{"formula": "monoclinic Hf₃Ni₂P₄Pd₂", "sg": "Pm, no. 6", "xc": "ML-r²SCAN", "modulus of rigidity (G) [GPa]": 76}
{"formula": "orthorhombic AuBaGa₂In", "sg": "Imm2, no. 44", "xc": "ML-r²SCAN", "modulus of rigidity (G) [GPa]": 28.5}
{"formula": "zircon O₄TbV", "xc": "ML-r2SCAN+U", "modulus of rigidity (G) [GPa]": 53}
{"formula": "W7TcSi2", "sg": "P4/mmm", "xc": "ML-r²SCAN", "modulus of rigidity (G) [GPa]": 161}
{"formula": "orthorhombic Fr₂Ga₂Sb₂Te", "sg": "Immm, no. 71", "xc": "ML-r2SCAN+rVV10", "modulus of rigidity (G) [GPa]": 11.6}
{"formula": "Mg2ZnS3", "sg": "Fdd2", "xc": "ML-r2SCAN+rVV10", "modulus of rigidity (G) [GPa]": 23.9}
{"formula": "triclinic Li₄Pd₃Pt₅", "sg": "P-1, no. 2", "xc": "ML-PBEsol", "modulus of rigidity (G) [GPa]": 61}
{"formula": "Sr3Al3Ge2", "sg": "I41md", "xc": "ML-PBEsol", "modulus of rigidity (G) [GPa]": 32.6}